Task: estimate the ML-r2SCAN result for Nb14MoRu (space group Cmmm).
Answer: mean interband ε2 from 800 to 2500 nm 42.2